ML-r²SCAN+rVV10 predicts that the cesium palladium oxide Cs$_{4}$PdO$_{4}$ (#87) has an electron effective mass along the c axis of 14.9 m_0.
ML-DFT (r2SCAN) gives Li3ScTe3 (R-3) an electron effective mass along the c axis of 2.06 m_0.
ML-r²SCAN+rVV10 predicts that RbSH (rubidium hydrosulfide) (#11) has an electron effective mass along the c axis of 0.40 m_0.
ML-r²SCAN+rVV10 predicts that KRaY(BO$_{3}$)$_{2}$ (#160) has an electron effective mass along the c axis of 0.48 m_0.
ML-r²SCAN+rVV10 predicts that the silver zirconium selenide Ag$_{4}$ZrSe$_{4}$ (#121) has an electron effective mass along the c axis of 0.32 m_0.
ML-r²SCAN+rVV10 predicts that K$_{4}$HBr$_{3}$ (#2) has an electron effective mass along the c axis of 0.61 m_0.
ML-DFT (r2SCAN) gives AcHTe (I41/amd) an electron effective mass along the c axis of 0.64 m_0.
ML-DFT (r2SCAN) predicts that CaAlGeH (P-1) has an electron effective mass along the c axis of 0.64 m_0.
ML-DFT (r2SCAN) predicts that BaVNa$_{2}$Se$_{2}$F$_{2}$ (#99) has an electron effective mass along the c axis of 2.29 m_0.
ML-DFT (r2SCAN) predicts that Sr$_{5}$Ga$_{2}$Si$_{2}$N$_{8}$ (#60) has an electron effective mass along the c axis of 0.46 m_0.
ML-DFT (r2SCAN) gives Sr$_{3}$Tl$_{3}$TaC$_{2}$O$_{14}$ (#150) an electron effective mass along the c axis of 0.57 m_0.
ML-r²SCAN+rVV10 gives As$_{2}$TeS$_{2}$ (#160) an electron effective mass along the c axis of 0.76 m_0.
ML-DFT (r2SCAN) gives the calcium zirconium fluoride Ca$_{2}$ZrF$_{8}$ (#121) an electron effective mass along the c axis of 11.1 m_0.
ML-DFT (r2SCAN) gives C$_{16}$H$_{15}$ (#12) an electron effective mass along the c axis of 2.19 m_0.
ML-r²SCAN+rVV10 predicts that CaAl2Cl8 (I41/acd) has an electron effective mass along the c axis of 0.51 m_0.
ML-DFT (r2SCAN) predicts that Ba$_{2}$CaSi$_{6}$O$_{6}$N$_{6}$ (#148) has an electron effective mass along the c axis of 0.72 m_0.